Surrogate-model predictions

compound  functional  remark  work of separation [J/m²]
Ti5Si3(10-10) [P6_3/mcm]/SiO2(100) [I-42d] stack  ML-estimated r2SCAN+rVV10  this method failed a lab check: work of separation  3.2